Crystal  Symmetry  Theory  Remark  Result
Ta4Ga8Sn3Te19  C2  ML-r2SCAN+rVV10  -  predicted band gap 0.41 eV
NiRu3IrCo2 (100)  Pnma  ML-DFT (r2SCAN)  -  adsorption energy of F by r2SCAN -0.50 eV
amorphous Pb-doped SiO2 (21 cation % Pb)  -  ML-DFT (r2SCAN)  a learned potential made the glass  static dielectric constant 6.32
NbOF  P-1  ML-PBEsol+U  -  static permittivity 14.2